Estimated by a model fitted to DFT

Within ML-HSE06, Te substituting for Se directly beside Li substituting for W in bulk 2H-WSe2 is found to have an energy lowering upon pairing, Li_W(-3) + Te_Se(0) → Li_W–Te_Se(-3) of 0.14 eV. The Cr_i-N_i complex in diamond cubic Si was studied in ML-HSE06, where its complex binding energy, Cr_i(+1) + N_i(0) → Cr_i–N_i(+1) equals 1.46 eV. Within ML-predicted HSE06, H at an interstitial site and O at a site normally held by Te on neighbouring sites in cubic ZnTe is found to have a binding energy of the pair in charge state -1 of 0.72 eV. Within ML-predicted HSE06, Y substituting for Zr as a nearest neighbour of one Ga atom in place of a host O atom in monoclinic ZrO2 is found to have a binding energy of the pair in charge state -3 of -0.34 eV.